Learned estimates of DFT results

Calculations on Ba$_4$Nb$_3$F$_{23}$ (#9) with ML-r2SCAN yield a hole mass of 30.9 m_0.
Calculations on Ba$_2$AsF (#15) with ML-r2SCAN+rVV10 yield a hole mass of 2.35 m_0.
Calculations on Pr$_2$CoSnO$_7$ (#227) with ML-r2SCAN+U yield a hole mass of 2.33 m_0.
Calculations on Ra3CoTa2O9 (P-3m1) with ML-r2SCAN+U yield a hole mass of 5.2 m_0.